Machine-learning estimates, not calculations

[ML-estimated r2SCAN+rVV10] Al (111)/PdAs2 (100): interfacial work of separation = 1.63 J/m²